Estimates for ideal, clean interfaces

ML-predicted r2SCAN+rVV10 gives orthorhombic RuB2(001)/tetragonal Ca4As2O(001) (remark: this method failed a lab check: work of separation) an ideal work of separation of 2.7 J/m^2.
ML-predicted r2SCAN+rVV10 gives Td-WTe2(001)/orthorhombic SiSe2(010) (remark: this method failed a lab check: work of separation) an ideal work of separation of 0.2 J/m^2.